Learned estimates of DFT results for known or invented materials (not first-principles results).

[ML-HSE06 with spin-orbit coupling where it matters, averaged at 300 K, over all directions] zinc aluminum telluride (space group P-42m, no. 111): mean hole mass in HSE06 = 0.54 mₑ
[ML-DFT (r2SCAN)] Cs2LiWH6 (space group P-3m1, no. 164): hole mass = 24.1 m_e
[ML-DFT (r2SCAN)] LaSiF7 (space group P-1, no. 2): hole mass = 11.9 m_e
[ML-r²SCAN+rVV10] KZrCd6AgHg2Se19 (space group I-4): hole mass = 1.99 m_e